Estimated by a model fitted to DFT

Q: What does estimated hybrid DFT (HSE06) give for a pair made of a Li-on-Zn substitution and interstitial Cu in wurtzite zinc monoxide (P6_3mc, No. 186)?
A: The binding energy Eb ((Li_Zn–Cu_i) (q = +1) from Li_Zn (q = -1) + Cu_i (q = +2), positive means attraction) is 1.79 eV.

Q: What does ML-predicted hybrid DFT (HSE06) give for a pair made of an I-on-O substitution and a Ta-on-Hf substitution in ordered Hf0.5Zr0.5O2 (Pc, No. 7) (alloy in an ordered configuration)?
A: The binding energy Eb ((I_O–Ta_Hf) (q = 0) from I_O (q = 0) + Ta_Hf (q = 0), positive means attraction) is 0.98 eV.

Q: What does ML-hybrid DFT (HSE06) give for a pair made of a Ga-on-Si substitution and interstitial C in alpha-quartz silicon(IV) oxide?
A: The binding energy Eb ((Ga_Si–C_i) (q = 0) from Ga_Si (q = -1) + C_i (q = +1), positive means attraction) is 1.67 eV.

Task: estimate the ML-hybrid DFT (HSE06) result for a pair made of a Ca-on-Ga substitution and a W-on-Ga substitution in wurtzite gallium mononitride (P6_3mc, No. 186).
Answer: binding energy Eb (p-type limit, EF = Ev, positive means attraction) 1.08 eV

Q: What does ML-predicted hybrid DFT (HSE06) give for a pair made of a B-on-Hf substitution and a Sn-on-Hf substitution in baddeleyite-type hafnium(IV) oxide?
A: The binding energy Eb ((B_Hf–Sn_Hf) (q = -1) from B_Hf (q = -1) + Sn_Hf (q = 0), positive means attraction) is 0.27 eV.

Q: What does ML-estimated hybrid DFT (HSE06) give for a pair made of a S-on-C substitution and interstitial H in 3C-carborundum?
A: The binding energy Eb (neutral pair from neutral constituents, positive means attraction) is 2.41 eV.

Q: What does ML-predicted hybrid DFT (HSE06) give for a pair made of substitutional Ag and substitutional Sc in diamond cubic elemental silicon (Fd-3m, No. 227)?
A: The binding energy Eb ((Ag_Si–Sc_Si) (q = +1) from Ag_Si (q = +1) + Sc_Si (q = 0), positive means attraction) is 1.68 eV.

Q: What does ML-predicted hybrid DFT (HSE06) give for a pair made of a Mg-on-Al substitution and a P-on-Al substitution in theta-aluminum(III) oxide?
A: The binding energy Eb ((Mg_Al–P_Al) (q = -1) from Mg_Al (q = -1) + P_Al (q = 0), positive means attraction) is 0.27 eV.

Task: estimate the ML-estimated hybrid DFT (HSE06) result for a pair made of a Li-on-Ga substitution and a Mg-on-Zn substitution in InGaZnO4 (indium gallium zinc oxide) (P2/m, No. 10) (alloy in an ordered configuration).
Answer: binding energy Eb ((Li_Ga–Mg_Zn) (q = -2) from Li_Ga (q = -2) + Mg_Zn (q = 0), positive means attraction) 0.03 eV

Q: What does ML-hybrid DFT (HSE06) give for Zn on In's site next to interstitial Fe in zinc-blende InP (F-43m)?
A: The binding energy Eb ((Zn_In–Fe_i) (q = 0) from Zn_In (q = -1) + Fe_i (q = +1), positive means attraction) is 0.59 eV.

Task: estimate the ML-estimated hybrid DFT (HSE06) result for a vacancy of N next to interstitial O in beta-Si3N4 (P63/m).
Answer: binding energy Eb ((v_N–O_i) (q = -3) from v_N (q = -1) + O_i (q = -2), positive means attraction) 0.35 eV

Task: estimate the ML-hybrid DFT (HSE06) result for a pair made of a Cl-on-O substitution and a Mg-on-La substitution in A-type lanthanum sesquioxide.
Answer: binding energy Eb (EF = Ev + Eg/2, positive means attraction) 1.07 eV

Task: estimate the estimated hybrid DFT (HSE06) result for a pair made of a C-on-Mg substitution and a Ga-on-Mg substitution in MgO (magnesium monoxide) (Fm-3m, No. 225).
Answer: binding energy Eb ((C_Mg–Ga_Mg) (q = +1) from C_Mg (q = 0) + Ga_Mg (q = +1), positive means attraction) 0.82 eV

Task: estimate the ML-predicted hybrid DFT (HSE06) result for a pair made of a Re-on-Ca substitution and a F self-interstitial in alpha-calcium difluoride.
Answer: binding energy Eb ((Re_Ca–F_i) (q = +3) from Re_Ca (q = +3) + F_i (q = 0), positive means attraction) 0.14 eV

Task: estimate the surrogate hybrid DFT (HSE06) result for a pair made of substitutional Mg and substitutional Se in C (carbon) (Fd-3m, No. 227).
Answer: binding energy Eb (EF = Ev + Eg/2, positive means attraction) 5.45 eV

Task: estimate the ML-predicted hybrid DFT (HSE06) result for a pair made of a Cl-on-N substitution and an Al self-interstitial in 2H-aluminium nitride.
Answer: binding energy Eb ((Cl_N–Al_i) (q = +3) from Cl_N (q = +2) + Al_i (q = +1), positive means attraction) -1.13 eV

Task: estimate the ML-estimated hybrid DFT (HSE06) result for a vacancy of O next to interstitial Mn in bixbyite In2O3 (Ia-3).
Answer: binding energy Eb ((v_O–Mn_i) (q = +3) from v_O (q = +2) + Mn_i (q = +1), positive means attraction) -0.23 eV

Task: estimate the ML-estimated hybrid DFT (HSE06) result for a pair made of a B-on-Zr substitution and a Mg-on-Zr substitution in baddeleyite (zirconium(IV) oxide).
Answer: binding energy Eb ((B_Zr–Mg_Zr) (q = +1) from B_Zr (q = +1) + Mg_Zr (q = 0), positive means attraction) 1.43 eV